Estimates for ideal, clean interfaces

Crystal, Method, Remark, Separation work [J/m²]
I4/mcm Zr2Ni(110) covered by Pnma Cr3C(010), ML-predicted r2SCAN+rVV10, -, 5.09
P6_3/mmc BN(0001) covered by Pm-3m LaPd3(110), ML-predicted r2SCAN+rVV10, this method failed a lab check: work of separation, 0.69
P4_2/mnm ZnF2(101) covered by P4_2/mnm MoO2(101), ML-predicted r2SCAN+rVV10, this method failed a lab check: work of separation, 2.46
I4/m Nb5Te4(110) covered by P6_3/mmc NiAs(10-10), ML-predicted r2SCAN+rVV10, -, 0.89
Pnma NdScO3(001) covered by R-3m NaErS2(10-14), ML-predicted r2SCAN+rVV10, -, 1.09
Pnma CoB(210) covered by P6_3/mmc Pt2B(10-10), ML-predicted r2SCAN+rVV10, -, 3.4
Pm-3m Sr3SnO(100) covered by Pnma Ir2Si(010), ML-predicted r2SCAN+rVV10, -, 2.23
P6/mmm YCu5(0001) on Pmmn Cu3Al(021), ML-predicted r2SCAN+rVV10, -, 3.38